# Surrogate-model predictions

When MoMgN4 (space group F-43m, #216) is calculated with ML-r2SCAN, the volume-specific absorption cross-section σ_abs/V of a small sphere in H₂O (400–700 nm) is 19.6 μm²/μm³.
When Co5In2ZnV4Si2 (space group P4/mmm, #123) is calculated with ML-r2SCAN, the volume-specific absorption cross-section σ_abs/V of a small sphere in H₂O (400–700 nm) is 10.3 μm²/μm³.
When Ga3V18AlMg2 (space group P-62m, #189) is calculated with ML-r2SCAN, the volume-specific absorption cross-section σ_abs/V of a small sphere in H₂O (400–700 nm) is 10.9 μm²/μm³.
We ran ML-r2SCAN on Pd7Ce2N4 (space group Pmn21, #31) and found that its volume-specific absorption cross-section σ_abs/V of a small sphere in H₂O (400–700 nm) is 17.3 μm²/μm³.
We ran ML-r2SCAN on Ta2HfC2 (space group Immm, #71) and found that its volume-specific absorption cross-section σ_abs/V of a small sphere in H₂O (400–700 nm) is 13.9 μm²/μm³.
We ran ML-r2SCAN on GdCr5B3Mo11 (space group P63/mmc, #194) and found that its volume-specific absorption cross-section σ_abs/V of a small sphere in H₂O (400–700 nm) is 9.7 μm²/μm³.
When ZrRhIn5 (space group P4/mmm) is calculated with ML-r2SCAN, the volume-specific absorption cross-section σ_abs/V of a small sphere in H₂O (400–700 nm) is 13.2 μm²/μm³.
We ran ML-r2SCAN on Er3Sc3Zn3CuSi3Au2 (space group R3, #146) and found that its volume-specific absorption cross-section σ_abs/V of a small sphere in H₂O (400–700 nm) is 15.6 μm²/μm³.